| compound | symmetry | system | theory | remark | result |
|---|---|---|---|---|---|
| Cr2F5 | C2/c | - | ML-r2SCAN+rVV10 | - | E$_f$ -2.91 eV/atom |
| Fe$_8$O$_5$(BO$_4$)(BO$_3$)$_3$ | I$\bar{4}$m2 | - | ML-DFT (r2SCAN) | - | m$_h$* 3.8 m0 |
| aluminum nitride | P6$_3$mc | O atom occupying a N lattice site ($\mathrm{O_{N}}$) | ML-PBE0 | further charges may be stable | (0/−1) defect level above the top of the valence band 5.65 eV |
| CuBSe$_2$(103) [I$\bar{4}$2d] on a HfO$_2$(010) [Pbca] substrate | - | - | ML-r2SCAN+rVV10 with HSE06 band edges | - | VBO (CuBSe$_2$ − HfO$_2$) 3.68 eV |